# Output of a DFT surrogate for possibly hypothetical materials (not simulated directly)

Calculations on the Sr-Ca compound Sr₇Ca₅ in Cmmm, #65 with ML-r²SCAN yield a LSPR quality factor −ε′/ε″ (λ = 633 nm) of 2.00.